At the ML-r2SCAN+rVV10 level, CuInZrSe3 (space group Cmcm) shows a hole mass of 0.5 m_e.
According to ML-r2SCAN+rVV10, Rb3Te3MoSeBr3Cl (space group P21) has a hole mass of 3.0 m_e.
At the ML-r2SCAN level, Pb4Y3BiO14 (space group R-3m) shows a hole mass of 1.9 m_e.
At the ML-r2SCAN level, RbZnPdF5 (space group Imma) shows a hole mass of 1.3 m_e.
According to ML-r2SCAN, Ca3 Mg2 O13 Sn3 Ti1 (space group No. 2) has a hole mass of 6 m_e.
According to ML-r2SCAN+rVV10, F8 Mn1 Ni1 (space group No. 113) has a hole mass of 12 m_e.
At the ML-r2SCAN level, Ag1 Bi3 Te5 (space group No. 12) shows a hole mass of 0.3 m_e.
According to ML-r2SCAN+rVV10, C18H10Nb4 (space group No. 18) has a hole mass of 4 m_e.
According to ML-r2SCAN+rVV10, C13H9NO2 (space group P21) has a hole mass of 7 m_e.
According to ML-r2SCAN+rVV10, C14H18I2N2 (space group No. 1) has a hole mass of 5 m_e.
According to ML-r2SCAN, Au1 O2 Y1 (space group No. 166) has a hole mass of 1.0 m_e.
At the ML-r2SCAN level, C12H12Fe2O8S2 (space group P21/c) shows a hole mass of 25 m_e.
According to ML-r2SCAN, Sr2Ta3Nb2BiO16 (space group Pbca) has a hole mass of 6 m_e.
According to ML-r2SCAN+U, Ir1 O4 S1 (space group No. 14) has a hole mass of 3 m_e.
According to ML-r2SCAN, Al1 C1 O1 Pr1 (space group No. 166) has a hole mass of 0.7 m_e.
According to ML-r2SCAN, Cd2 K1 P3 Zn2 (space group No. 166) has a hole mass of 0.5 m_e.